Machine-learning estimates, not calculations

| crystal | method | remark | ideal work of separation (W_sep) [J/m2] |
|---|---|---|---|
| LaSe(100)/ZnGa2O4(100) | ML-estimated r2SCAN+rVV10 | this method failed a lab check: work of separation | 2.83 |